Machine-learning estimates, not calculations

{"compound": "silicon (Si)", "system": "defect pair of a vanadium interstitial and a silver substitutional", "method": "surrogate HSE06", "binding energy for Ag(Si)′ + vanadium(i)^{•} → (Ag(Si)–vanadium(i))^{×} (> 0 is attractive) [eV]": 1.85}
{"compound": "cubic boron nitride (BN)", "space_group": "F-43m", "system": "manganese-vacancy pair (Mn(i)–V(N))", "method": "ML-predicted HSE06", "binding energy for V(N)^{•} + Mn(i)^{×} → (V(N)–Mn(i))^{•} (> 0 is attractive) [eV]": 3.66}
{"compound": "4H-SiC", "space_group": "P63mc", "system": "N on Si's site next to interstitial K", "method": "ML-estimated HSE06", "binding energy for EF at midgap (> 0 is attractive) [eV]": 0.37}
{"compound": "orthorhombic hafnium oxide (HfO2)", "space_group": "Pca2_1", "system": "hydrogen-iron pair (H(i)–Fe(Hf))", "method": "ML-HSE06", "binding energy for Fe(Hf)′′ + H(i)′ → (Fe(Hf)–H(i))′′′ (> 0 is attractive) [eV]": -0.02}